# A fitted model's guesses for materials that may not exist

Zn4S3Se in P-43m, selenium vacancy, in the growth that favours it most | ML-r2SCAN+rVV10 with HSE06 band edges (remark: further charges may be stable) | formation energy at the VBM for charge state 0: 2.24 eV